Rough figures, taken from calculations and perturbed at random

approximate hybrid DFT (HSE06) gives Si on Hf's site next to W on Hf's site in monoclinic HfO2 [P21/c] an Eb (Si_Hf^{×} + W_Hf^{•} ⇌ (Si_Hf–W_Hf)^{•}, energy released on pairing) of 0.32 eV. approximate DFT (r2SCAN) gives interstitial vanadium diffusion in WS2 [P63/mmc] (bulk 2H, charge state +2, unpaired electrons: 3) (remark: r2SCAN's barrier changed by -0.15 eV from the smaller supercell to the larger, so it may not be converged in the cell's size) a 2D migration barrier in the (0 0 1) plane of 1.64 eV. approximate hybrid DFT (HSE06) predicts that B on Si's site next to Ga on Si's site in 4H-SiC [P63mc] has an Eb (EF at midgap, energy released on pairing) of -0.58 eV. approximate hybrid DFT (HSE06) gives the hafnium–copper complex (Hf_Si–Cu_i) in alpha-quartz SiO2 [P3221] a (2+/+) defect level above the top of the valence band of 1.15 eV. approximate hybrid DFT (HSE06) gives the carbon–lithium complex (C_O–Li_i) in beta-Ga2O3 an Eb (C_O^{×} + Li_i^{•} ⇌ (C_O–Li_i)^{•}, energy released on pairing) of 0.5 eV. approximate hybrid DFT (HSE06) predicts that the aluminum–fluorine complex (Al_Zn–F_O) in wurtzite ZnO has an Eb (neutral defects, energy released on pairing) of -0.57 eV. approximate hybrid DFT (HSE06) gives La on Zr's site next to interstitial H in monoclinic ZrO2 [P21/c] an Eb (neutral defects, energy released on pairing) of 4.41 eV. approximate hybrid DFT (HSE06) predicts that Hf on Al's site next to a vacancy of Al in α-Al2O3 [R-3c] (remark: v_Al can rearrange into a lower defect) has an Eb (Hf_Al^{•} + V_Al′′ ⇌ (Hf_Al–V_Al)′, energy released on pairing) of 1.5 eV. approximate hybrid DFT (HSE06) predicts that the lanthanum–silicon complex (La_Hf–Si_Hf) in zircon-type HfSiO4 has an Eb (La_Hf′ + Si_Hf′ ⇌ (La_Hf–Si_Hf)′′, energy released on pairing) of 0.23 eV. approximate hybrid DFT (HSE06) gives the phosphorus–carbon complex (P_Si–C_i) in diamond cubic Si an Eb (P_Si^{•} + C_i^{×} ⇌ (P_Si–C_i)^{•}, energy released on pairing) of 0.5 eV. approximate hybrid DFT (HSE06) predicts that the antimony–vacancy complex (Sb_Sn–V_O) in rutile SnO2 [P42/mnm] has an Eb (neutral defects, energy released on pairing) of 0.9 eV. approximate hybrid DFT (HSE06) gives the tin–vacancy complex (Sn_In–V_In) in zinc blende InP (remark: Sn_In–v_In(+1) can rearrange into a lower defect; Sn_In–v_In(0) can rearrange into a lower defect; Sn_In–v_In can rearrange into a lower defect) a donor ionization energy (+/0) of 1.26 eV.